Calculated results with some random noise added

F occupying one O site next to one Hf atom in place of a host Si atom in alpha-quartz SiO2 in P3221 was studied in approximate HSE06, where its charge transition level (+1/-1) below the conduction band minimum equals 2.15 eV.